ordered Hf$_{0.25}$Zr$_{0.75}$Rh (R$\bar{3}$m) by ML-DFT-r2SCAN -> Re ε$_{r}$ at 633 nm wavelength -4